ML estimates for real and hypothetical materials (not simulated directly).

We ran ML-r2SCAN+rVV10 on the CaRbAs (001) surface in P4/nmm and found that its ionization potential is 2.33 eV.
We ran ML-r2SCAN meta-GGA on the (111) surface of LaNbO4 in C2 and found that its ionization potential is 6.72 eV.
We ran ML-r2SCAN+U on the MgCu2O4 (111) surface in Fd-3m and found that its ionization potential is 5.39 eV.
We ran ML-r2SCAN meta-GGA on the Ga2PdTe4 (001) surface in I4/m and found that its ionization potential is 5.31 eV.
We ran ML-r2SCAN+U+rVV10 on the (10-11) surface of Cs4MnI6 in R-3c and found that its ionization potential is 5.09 eV.
We ran ML-r2SCAN+rVV10 on the CdYPTe (0001) surface in P-3m1 and found that its ionization potential is 5.74 eV.
When the (001) surface of Be3Cd2NiS6 in P21 is calculated with ML-r2SCAN meta-GGA, the ionization potential is 5.95 eV.
When the WSi2Se6 (001) surface in Cmcm is calculated with ML-r2SCAN meta-GGA, the ionization potential is 5.49 eV.
When the FeGaAs2O8 (100) surface in C2/m is calculated with ML-r2SCAN+U, the ionization potential is 8.51 eV.
When the (010) surface of Bi3Co5O12 in Pm is calculated with ML-r2SCAN meta-GGA, the ionization potential is 5.14 eV.
We ran ML-r2SCAN+rVV10 on the MgCd2S2Br2 (10-2) surface in P2_1/c and found that its ionization potential is 6.62 eV.
When the (001) surface of ZnGaAlO4 in C2/m is calculated with ML-r2SCAN meta-GGA, the ionization potential is 6.69 eV.
When the TaO3H (001) surface in P-1 is calculated with ML-r2SCAN+D4, the ionization potential is 7.26 eV.
When the Bi2Te3O10 (11-2) surface in C2/c is calculated with ML-r2SCAN meta-GGA, the ionization potential is 6.44 eV.
When the ZnBaBN2F (210) surface in Pnma is calculated with ML-r2SCAN meta-GGA, the ionization potential is 4.31 eV.
When the Mg3BN3 (102) surface in P4/mmm is calculated with ML-r2SCAN meta-GGA, the ionization potential is 3.48 eV.
When the (210) surface of RbSCl5 in Pnma is calculated with ML-r2SCAN+rVV10, the ionization potential is 6.88 eV.
When the AlICl2 (001) surface in C2/m is calculated with ML-r2SCAN+rVV10, the ionization potential is 7.10 eV.
We ran ML-r2SCAN meta-GGA on the SnCdP2 (001) surface in I-42d and found that its ionization potential is 5.33 eV.
When the TaBeNF4 (102) surface in P4/nmm is calculated with ML-r2SCAN meta-GGA, the ionization potential is 7.56 eV.
We ran ML-r2SCAN meta-GGA on the Bi2N4O13 (13-1) surface in C2/c and found that its ionization potential is 8.04 eV.
We ran ML-r2SCAN+rVV10 on the TlSbF4 (001) surface in P2_1/m and found that its ionization potential is 6.46 eV.
We ran ML-r2SCAN meta-GGA on the murdochite-type MnMg6O8 (100) surface and found that its ionization potential is 5.46 eV.
When the Fe2Bi3SbSeS7 (110) surface in Pmm2 is calculated with ML-r2SCAN+rVV10, the ionization potential is 4.78 eV.